Estimated by a model fitted to DFT

Crystal	Space group	System	Theory	Remark	Result
alpha-GaN	-	nearest-neighbour configuration of a single Mn interstitial and the Sn-on-Ga substitution	surrogate HSE06	shallow levels aren't counted	position of the +4/+3 level above the VBM 0.04 eV
bixbyite indium oxide	Ia3̄	pair made of In-site Zr and a vanadium interstitial defect	surrogate DFT-HSE06	-	pair binding energy (positive means attraction) for (Zr_In-vanadiumᵢ)[+] from Zr_In[+] + vanadiumᵢ[+] + e⁻ -0.32 eV
GaAs	F-43m	Pd migration by the interstitial mechanism, zinc-blende, charge 0	surrogate HSE06	-	diffusion barrier 0.29 eV
HfZrO4	Pc	Mg_Hf substitution next to a missing zirconium atom, an ordered alloy	ML-HSE06	shallow levels aren't counted	ε(-3/-4) − E_V 2.1 eV
3C-SiC	-	Cr atom at an interstitial site beside N replacing a C atom	ML-HSE06	-	E_B (neutral) 0.46 eV
monoclinic HfO2	-	1NN complex of a single F atom replacing O with the Cu interstitial	surrogate HSE06	-	binding energy (positive if they attract) (between neutral defects) 1.45 eV
GaSb	F-43m	Ga-site Cu with an adjacent Ga vacancy carrying total charge +1, zinc-blende	estimated r2SCAN	-	migration energy 1.38 eV
zinc-blende CdTe	-	Be on Cd's site next to La on Cd's site	ML-HSE06	-	neutral complex dissociation energy 0.17 eV
cubic BN	-	Mg_B substitution paired with sodium replacing a boron atom	estimated HSE06	shallow levels aren't counted	ε(-2/-3) above the valence band maximum 3.32 eV
alpha-Al2O3	-	In_Al-Li_Al complex	ML-HSE06	shallow levels aren't counted	ε(0/-1) above the valence band maximum 1.26 eV
germanium	-	zinc replacing a germanium atom paired with a vacancy on the germanium site	ML-HSE06	-	binding energy (positive if they attract) (Fermi level at the valence band's top) 1.34 eV
hexagonal La2O3	P-3m1	B substituting for La paired with Cu on the La site	surrogate HSE06	-	binding energy for B_La(+2) + Cu_La(+1) → B_La–Cu_La(+3) 0.81 eV
β-Ga2O3	-	complex of a Te_O substitution and an extra, interstitial Fe atom	ML-estimated HSE06	shallow levels aren't counted	ε(+6/+4) − E_V 0.46 eV
wurtzite AlN	-	Ge on Al's site next to interstitial Na	ML-estimated HSE06	shallow levels aren't counted	0/-1 ionization level above the VBM 5.42 eV
monoclinic ZrO2	-	Mg_Zr-V_Zr complex	ML-estimated HSE06	shallow levels aren't counted	transition level above valence band (0/-2) 1.63 eV
α-quartz SiO2	-	Zr on the Si sublattice in the first coordination shell of an interstitial Si atom	ML-estimated HSE06	shallow levels aren't counted	transition level above valence band (-1/-2) 7.78 eV
InGaZnO4	P2/m	N-on-O substitution directly beside Zn substituting for Ga, an ordered alloy	ML-estimated HSE06	shallow levels aren't counted	thermodynamic charge transition level (+3/-1) from the valence band 1.61 eV
wurtzite ZnO	-	Zn_i-Zn_i pair	surrogate HSE06	-	reaction energy gain for Zn_i(+2) + Zn_i(+2) → Zn_i–Zn_i(+4) -1.61 eV
zinc-blende InP	-	vanadium hopping between interstitial positions, doubly positive	ML-estimated DFT-HSE06	-	migration barrier 1.43 eV
SnO	-	Si_i in the +4 charge state, tetragonal	surrogate r2SCAN	-	rate-limiting migration barrier 1.42 eV
LaAlO3	R-3c	Fe interstitial in the 0 charge state, rhombohedral	estimated r2SCAN	-	migration barrier 1.19 eV
bulk 2H-MoS2	-	C_i-F_i complex	surrogate HSE06	shallow levels aren't counted	depth of the 0/-1 level below the CBM 0.22 eV
zircon, ZrSiO4	-	La_Zr-Mg_Zr pair	estimated HSE06	shallow levels aren't counted	+1/0 level relative to the VBM 0.26 eV
zinc-blende SiGe	F-43m	nearest-neighbor pair of a Li_i interstitial and an extra, interstitial Fe atom, an ordered alloy	ML-estimated HSE06	shallow levels aren't counted	transition level above valence band (+2/+1) 0.18 eV
rutile GeO2	P42/mnm	B_Ge-I_O complex	surrogate HSE06	-	binding energy of the +2 complex 2.51 eV
diamond	-	interstitial Pd atom carrying total charge +1	ML-predicted r2SCAN	-	rate-limiting migration barrier 2.57 eV
bixbyite Sc2O3	-	molybdenum in place of one scandium atom beside beryllium substituting for scandium	ML-predicted HSE06	-	energy lowering upon pairing, Be_Sc(-1) + Mo_Sc(+2) → Be_Sc–Mo_Sc(+1) 0.91 eV
Y2O3	Ia-3	interstitial Au atom in charge state +3, bixbyite	estimated r2SCAN	-	migration barrier 1.49 eV
orthorhombic Si2N2O	-	nearest-neighbor pair of Ti replacing a Si atom and a N atom occupying an O site	estimated HSE06	shallow levels aren't counted	0/-1 thermodynamic level below the CBM 4.59 eV
YOF	R-3m	interstitial zirconium diffusion, rhombohedral, charge +4	ML-predicted HSE06	-	hopping barrier for long-range diffusion 2.3 eV